Within ML-DFT (r2SCAN), Ba2MnGe2OS6 (P-421m) is found to have a largest longitudinal component of the piezoelectric stress tensor in any direction of 0.15 C/m².